Estimates, from a fitted model

# ML-estimated Debye temperature [K]; ML-estimated enthalpy of formation from the elements [eV atom⁻¹]; ML-estimated room-temperature thermal conductivity [W/(cm K)]
Mn3BIr, 440 -0.24 0.12
Y4ScAgTe8, 190 -1.40 0.009
Lu2SbIO5, 290 -2.73 0.027
Tb2V6As2Se9S2, 290 -1.14 0.014
NdSn2Rh (Cmmm), 230 -0.81 0.15
CeInCu4, 280 -0.25 0.020
NdTlO3 (No. 62), 330 -2.30 0.023
K2P, 240 -0.48 0.013
Pr3Ga, 170 -0.39 0.076
HfCrCuW, 300 -0.04 0.17
LiInFeSe2S, 230 -0.81 0.015
Ir0.58Al0.3312Y0.0288Se2, 230 -0.59 0.040
SrRu0.94Mn0.06O3, 410 -2.10 0.046
Nb2Fe3Si5, 580 -0.53 0.057
NdCo2Al9, 480 -0.42 0.40
CaGaSe, 280 -1.33 0.09